Calculated results with some random noise added

A B dopant on a Ga site complexed with an O dopant on a N site (B_Ga–O_N) in wurtzite GaN (P6₃mc, no. 186) was studied in approximate DFT-HSE06, where its binding energy of the complex for neutral defects (positive if bound) equals 0.52 eV.

N on O's site next to interstitial Li in monoclinic HfO2 (P21/c) was studied in approximate DFT-HSE06 (remark: N_O–Li_i(+5) may not be converged), where its binding energy of the complex for N_O•••• + Liᵢ• ⇌ (N_O-Liᵢ)••••• (positive if bound) equals -0.86 eV.